KScGeCl6 in P-31c
functional: ML-r²SCAN+rVV10 and r²SCAN
Eb (hole polaron): 267 meV

PrPN2 in C2/c
functional: ML-r²SCAN
Eb (hole polaron): 112 meV

Ca5Ni10S3O12 in P-1
functional: ML-r²SCAN+rVV10 and r²SCAN
Eb (hole polaron): 119 meV

Rb2GaAlSn4 in P2_1
functional: ML-r²SCAN
Eb (hole polaron): 3.7 meV

Sr3GaSi8P15 in P2_1/c
functional: ML-r²SCAN
Eb (hole polaron): 22.0 meV

Hf3SnO8 in P-43m
functional: ML-r²SCAN
Eb (hole polaron): 368 meV

La3ScV6B2O24 in Pmn21
functional: ML-r²SCAN
Eb (hole polaron): 405 meV

Mg3SrCa2S6 in C2/m
functional: ML-r²SCAN+rVV10 and r²SCAN
Eb (hole polaron): 97 meV

Ba3LuV6AgO20 in P6_3mc
functional: ML-r²SCAN
Eb (hole polaron): 377 meV

Li2MnSi4O10 in P1
functional: ML-r²SCAN
Eb (hole polaron): 493 meV

Pb5S2(PS4)2 in P-1
functional: ML-r²SCAN
Eb (hole polaron): 60 meV

Cu3NbTe2Se2 in Cmm2
functional: ML-r²SCAN+rVV10 and r²SCAN
Eb (hole polaron): 1.72 meV

BaGeO2 in Cmce
functional: ML-r²SCAN
Eb (hole polaron): 120 meV

La7Al8BO24 in Fmm2
functional: ML-r²SCAN
Eb (hole polaron): 316 meV

InSiO3 in P-31m
functional: ML-r²SCAN
Eb (hole polaron): 177 meV

CsKSe in Pnma
functional: ML-r²SCAN+rVV10 and r²SCAN
Eb (hole polaron): 104 meV

Cd4Cu2Si2Se3S5 in R-3m
functional: ML-r²SCAN
Eb (hole polaron): 40 meV

SrBiAgTe3 in Cmcm
functional: ML-r²SCAN+rVV10 and r²SCAN
Eb (hole polaron): 22.5 meV

GaCaAsS in P3m1
functional: ML-r²SCAN+rVV10 and r²SCAN
Eb (hole polaron): 25.9 meV

La2Bi2Ti3O12 in Aea2
functional: ML-r²SCAN
Eb (hole polaron): 317 meV

InAl(LaO3)2 in R-3
functional: ML-r²SCAN
Eb (hole polaron): 241 meV

Nd2Ta2Co2Te2O17 in C2/c
functional: ML-r²SCAN+U
Eb (hole polaron): 328 meV

Sr2CaS3 in P-3m1
functional: ML-r²SCAN
Eb (hole polaron): 89 meV

MnZn2O4 in I4_1/a
functional: ML-r²SCAN
Eb (hole polaron): 139 meV